Surrogate-model predictions

Crystal, Symmetry, Case, Functional, Remark, Charge-state transition level (4+/3+) referenced to the VBM [eV]
bixbyite indium(III) oxide, Ia-3, As(O)-Li(In) pair, ML-predicted HSE06, shallow levels aren't counted, 1.28